TiY2Se4 (space group #62)
functional: ML-r2SCAN+rVV10
g(E_F): 0.192 per eV per atom